Machine-learning estimates, not calculations

hexagonal Ti(10$\bar{1}$1)/cubic PbSe(100) interface / ML-estimated r2SCAN+rVV10 (remark: this method failed a lab check: work of separation) / work per unit area to separate the interface into two free surfaces 2.72 J m-2
tetragonal CuAl$_2$(101)/rhombohedral NaHoS$_2$(10$\bar{1}$4) interface / ML-estimated r2SCAN+rVV10 (remark: this method failed a lab check: work of separation) / work per unit area to separate the interface into two free surfaces 0.92 J m-2